| crystal | method | result |
|---|---|---|
| Fm-3m CaF2(110) on C2221 Y3TaO7(010) | ML-r2SCAN+rVV10 with HSE06 band edges | VBO (CaF2 relative to Y3TaO7) -3.38 eV |
| AlTaO4(010)/AgInO2(11-20) | ML-r2SCAN+rVV10 with HSE06 band edges | VBO (AlTaO4 relative to AgInO2) -1.13 eV |
| MgO(100)/KYS2(0001) | ML-r2SCAN+rVV10 with HSE06 band edges | VBO (MgO relative to KYS2) -3.60 eV |
| LiI(111)/CaTiO3(001) | ML-r2SCAN+rVV10 with HSE06 band edges | VBO (LiI relative to CaTiO3) 1.59 eV |
| Fm-3m AgCl(110) on Immm Li2PdO2(001) | ML-r2SCAN+rVV10 with HSE06 band edges | VBO (AgCl relative to Li2PdO2) -0.51 eV |
| Pm-3m SrZrO3(100) on I41/a BaWO4(001) | ML-r2SCAN+rVV10 with HSE06 band edges | VBO (SrZrO3 relative to BaWO4) 1.94 eV |
| BiTaO4(010)/CuGaSe2(103) | ML-r2SCAN+rVV10 with HSE06 band edges | VBO (BiTaO4 relative to CuGaSe2) -1.88 eV |
| Cs2HgO2(001)/BaZnOS(010) | ML-r2SCAN+rVV10 with HSE06 band edges | VBO (Cs2HgO2 relative to BaZnOS) 2.12 eV |